CoC2 [Pnnm, #58] by ML-r2SCAN meta-GGA → daylight transmittance of a 10 nm film 26.0 %
Rb2TeS4 [P21/c] by ML-r²SCANh → magnetic moment 0.000 Bohr magnetons per atom
Ba2PdGe3 [Cm, #8] by ML-r2SCAN meta-GGA → atomization energy per atom with SOC 3.92 eV/atom
Mo4InC2S [P-6m2, #187] by ML-r2SCAN meta-GGA → interband contribution to ε2 at 3 eV 15.4
Hf6MgZr2H12N2O8 [P21/c, #14] by ML-r²SCAN+rVV10 → estimated direct-gap volume deformation potential aV 1.07 eV
SnPSi2O7 [C2, #5], temperature: 300 K by ML-r²SCAN+U → constant-volume heat capacity 2.04 MJ/(m³ K)
Cu5PdGa2 [I4/mmm, #139] by ML-r2SCAN meta-GGA → spectral reflectance R(λ) at 633 nm 69.2 %
Sc8P3Se4S [Pmn21, #31] by ML-r2SCAN meta-GGA → lowest volume plasmon energy Ep 16.3 eV
MgCu2Si [Cmcm, #63] by ML-r2SCAN meta-GGA → stiffness matrix element C33 168 GPa
Hf2Zr6AlZn12Ga3 [P-4m2, #115] by ML-r2SCAN meta-GGA → K/μ 1.92
La5Al [P4/mmm, #123] by ML-r2SCAN meta-GGA → average interband dielectric loss factor ε″ over the 800–2500 nm band 51.0
ZrTi3Cr8Si24 [C222, #21] by ML-r2SCAN meta-GGA → stiffness matrix element C11 379 GPa
NaTi7Sn2C6 [P-3m1, #164] by ML-r2SCAN meta-GGA → E-modulus 219 GPa
SrCa4Te5 [I4/mmm], at 300 K by ML-r²SCAN+rVV10 → phonon frequency below which 90% of the heat is carried 96 cm⁻¹
Mn9F23 [Pmma, #51] by ML-r²SCAN+U and HSE06 → integrated intensity of the strongest infrared absorption band 1862 km/mol
Pd(001) deposited on fluorite-structured ThO2(110) by ML-r²SCAN+rVV10 → interfacial separation 2.30 angstrom